{"compound": "Cd2HgSeTe2", "space_group": "Cm, no. 8", "method": "ML-r²SCAN+rVV10", "predicted VBM–CBM gap [eV]": 0.50}
{"compound": "TaS2/single-layer ZrNCl contact", "method": "ML-r²SCAN+rVV10 with HSE06 band edges", "remark": "this method failed a lab check", "Φ_Bn [eV]": 1.51}